Estimates for ideal, clean interfaces

hexagonal Mo2GaC(10-10)/cubic ZrB12(110); estimated r2SCAN+rVV10; work of separation per unit area 2.49 J m-2
trigonal Tm2O2S(0001)/trigonal MgBe2N2(0001); estimated r2SCAN+rVV10; work of separation per unit area 1.12 J m-2
bcc V(110)/cubic In2O3(110); estimated r2SCAN+rVV10 (remark: this method failed a lab check: work of separation); work of separation per unit area 3.89 J m-2
Fm-3m Ag(110) on Fm-3m Al(110); estimated r2SCAN+rVV10; work of separation per unit area 2.52 J m-2
rock-salt HoS(100)/cubic PdCu3(100); estimated r2SCAN+rVV10; work of separation per unit area 2.04 J m-2
tetragonal NbP(101)/rhombohedral NaRhO2(10-14); estimated r2SCAN+rVV10 (remark: this method failed a lab check: work of separation); work of separation per unit area 2.04 J m-2
L12 ThRh3(100)/cubic TiPtGe(100); estimated r2SCAN+rVV10 (remark: this method failed a lab check: work of separation); work of separation per unit area 4.1 J m-2
L21 Co2MnAl(111)/MAX-phase Ti2GaN(0001); estimated r2SCAN+rVV10; work of separation per unit area 5.01 J m-2
Fm-3m Ca(111) on Cmcm YSi(010); estimated r2SCAN+rVV10; work of separation per unit area 1.19 J m-2
I4/mmm TiGa3(001) on Pm-3m PdCu3(100); estimated r2SCAN+rVV10; work of separation per unit area 3.91 J m-2
C49 ZrSi2(021)/orthorhombic SrNbO3(100); estimated r2SCAN+rVV10; work of separation per unit area 2.12 J m-2
Ni(001) coating on W5Si3-structured Mo5Si3(101); estimated r2SCAN+rVV10 (remark: this method has passed no lab check, and failed one on pairs that react); interface separation energy 4.46 J m-2